Rough figures, taken from calculations and perturbed at random

formula & symmetry & system & method & remark & result \\
\hline
Hf0.5Zr0.5O2 in hafnia's polar orthorhombic form, with Hf and Zr in alternate (001) planes & - & Al substituting for Hf with Sr on the Hf sublattice as its nearest neighbour & approximate HSE06 & the host may rearrange around Al_Hf–Sr_Hf(0) & binding energy (positive if they attract) (between neutral defects) 0.64 eV \\
monoclinic HfO2 & - & complex of N on the O site and Si at a Hf site & approximate HSE06 & the host may rearrange around N_O(+3) & charge-conserving binding energy for N_O(+3) + Si_Hf(0) → N_O–Si_Hf(+3) 3.06 eV \\
wurtzite AlN & - & 1NN complex of one S atom in place of a host N atom with the Mg_Al substitutional defect & approximate HSE06 & - & binding energy of the pair in charge state 0 1.37 eV \\
silicon & - & Sn on Si's site next to a vacancy of Si & approximate HSE06 & - & binding energy (positive if they attract) (between neutral defects) 1.19 eV \\
cubic diamond (C) & - & S-on-C substitution with S on the C sublattice as its nearest neighbour & approximate HSE06 & S_C–S_C(+3) may not be converged & defect-pair binding energy for S_C(+1) + S_C(+2) → S_C–S_C(+3) -1.81 eV \\
α-quartz SiO2 & - & O vacancy directly beside one Ge atom in place of a host Si atom & approximate HSE06 & - & binding energy of the neutral pair 1.24 eV \\
alpha-Al2O3 & R-3c & hydrogen atom at an interstitial site beside silicon substituting for aluminum & approximate HSE06 & - & binding energy (Fermi level at mid-gap) -0.08 eV \\
wurtzite GaN & - & Cd substituting for Ga next to a missing Ga atom & approximate HSE06 & Cd_Ga–v_Ga(-4) may not be converged; Cd_Ga–v_Ga can rearrange into a lower defect & energy released by the reaction Cd_Ga(-1) + v_Ga(-3) → Cd_Ga–v_Ga(-4) -1.44 eV \\
bulk 2H-MoS2 & - & C on S's site next to Re on Mo's site & approximate HSE06 & the donor level of Re_Mo is probably too deep & binding energy of the pair in charge state 0 0.64 eV \\
zincite (ZnO) & - & Ag on Zn's site next to Li on Zn's site & approximate HSE06 & Li_Zn probably holds its hole too weakly here & complex binding energy, Ag_Zn(+1) + Li_Zn(-1) → Ag_Zn–Li_Zn(0) 0.56 eV \\
bixbyite Y2O3 & - & Ge on Y's site next to Si on Y's site & approximate HSE06 & - & binding energy of the pair in charge state +3 0.6 eV \\
2H-WS2 & - & Re on W's site next to a vacancy of S & approximate HSE06 & the donor level of Re_W is probably too deep & complex binding energy with E_F at the conduction band's bottom 1.32 eV \\
rutile SnO2 & P42/mnm & gallium substituting for tin paired with tantalum replacing a tin atom & approximate HSE06 & - & complex binding energy, Ga_Sn(0) + Ta_Sn(+1) → Ga_Sn–Ta_Sn(+1) 0.58 eV \\
4H-CSi & - & Be dopant on a Si site neighboring a vanadium dopant on a Si site & approximate HSE06 & - & pair binding energy (isolated defects minus complex) for Be$_{Si}^{-1}$ + vanadium$_{Si}^{0}$ → (Be$_{Si}$-vanadium$_{Si}$)$^{-1}$ 0.99 eV \\